Learned estimates of DFT results (not first-principles results).

Ru(0001)/YTaO4(010) stack / ML-r2SCAN+rVV10 (remark: this method failed a lab check) / work of separation 1.00 J/m²
Na(110)/InTaO4(010) stack / ML-r2SCAN+rVV10 (remark: this method failed a lab check) / work of separation 1.29 J/m²